Properties predicted by machine learning for known or invented materials (not first-principles results)

[ML-DFT-HSE06] V₂SnTi₄O₁₅ (C2/c, #15), titanium interstitial (remark: further charges may be stable): transition level above valence band (+1/0) = 3.3 eV